Predictions of a model fitted to DFT for possibly hypothetical materials (not first-principles results):

ML-r²SCAN+U+rVV10 run on AgNiF3 (space group R-3c), (01-114) surface finished: ionisation energy = 6.6 eV
ML-DFT-r2SCAN run on orthorhombic Sr5O4 (space group Pmmn, #59), neutral missing O atom, O-rich finished: ΔEf = 6.7 eV
ML-r²SCAN+rVV10 run on bismuth(0001)/corundum-structured indium oxide (11−20) interface (remark: this method failed a lab check) finished: work of separation (WoS) = 0.6 J/m2
ML-HSE06 with spin–orbit coupling run on In0.375Ga0.625As0.8125Sb0.1875/InxGa1−xP (x = 0.5) heterostructure on a (110) In0.3125Ga0.6875As substrate (remark: this method failed a lab check) finished: barrier height for electrons going from In0.375Ga0.625As0.8125Sb0.1875 to In0.5Ga0.5P = 0.3 eV
ML-r²SCAN with HSE06 band edges run on rhombohedral Ba6SrZr(BO3)6 (space group R-3, #148), Cs incorporated on the Ba sublattice (remark: further charges may be stable) finished: donor level (0/+) above Ev = 0.6 eV
ML-r²SCAN+rVV10 run on monoclinic MnTi4Te8 (space group C2/m, #12) finished: shear elastic modulus = 28 GPa
ML-r²SCAN with HSE06 band edges run on Ni3Sn4 on top of SiGe(110) (remark: this method failed a lab check) finished: Ec − EF at the interface = 0.8 eV
ML-r²SCAN with HSE06's shift run on amorphous La41Nb31Ta28 oxide (remark: a learned potential made the glass; this method failed a lab check) finished: predicted E_Tauc = 4.7 eV